Calculated results with some random noise added

{"compound": "monoclinic HfO2", "system": "C substituting for O and Sn occupying one Hf site side by side", "method": "approximate HSE06", "pair binding energy (C_O(+4) + Sn_Hf(0) → C_O–Sn_Hf(+4)) [eV]": 0.41}